Properties predicted by machine learning for materials that may not exist (not first-principles results)

Y0.44Al0.34Si0.22O1.61 glass
functional: an ML model of a learned potential
ρ: 3.9 g cm⁻³

Na2WO4 (sodium tungstate) (Fd-3m, #227), F(O) defect
functional: an ML model of the study of a defect (r2SCAN, against HSE06's band edges)
remark: further charges may be stable
mid-gap defect formation energy in the most favourable chemical-potential limit: 1.0 eV

NaNbO3–PbSn0.5Ti0.5O3 heterointerface (substrate: LSAT(001))
functional: an ML model of a dielectric-dependent hybrid + SOC
remark: this method failed a lab check
conduction-band edge of PbSn0.5Ti0.5O3 above that of NaNbO3: 0.7 eV

CuPrSb4SnTe11 (R-3m, #166)
functional: ML-HSE06
remark: 4f levels left out
predicted band-gap energy: 0.0 eV

Au (gold) (R-3m, #166), dilute-limit Mo incorporation
functional: ML-r2SCAN+rVV10
dissolution energy from the elemental solute: 1.5 eV

C9H11Cu2N15 (P-1, #2)
functional: ML-r2SCAN+rVV10
effective mass of electrons: 18 m0

C12GeSn11 (P-4m2, #115)
functional: ML-r2SCAN
heat of formation: 0.3 eV atom⁻¹

Ca3SiO5 (tricalcium silicate) (I4/m, #87), (110) surface
functional: ML-r2SCAN+rVV10
surface energy γ: 1.3 J/m2

AlH2Cl3 (P-62m)
functional: ML-r2SCAN+rVV10
modulus of elasticity in shear: 7 GPa

Ge3PdAl4 (P4/mmm)
functional: ML-r2SCAN
B0: 89 GPa

Pd2Ge on GaP(001)
functional: ML-r2SCAN with HSE06 band edges
remark: this method failed a lab check
n-type Schottky barrier: 1.3 eV

Cr4KNa3O6S2 (P-1, #2)
functional: ML-GW (G0W0 from HSE06)
predicted band-gap energy: 3.7 eV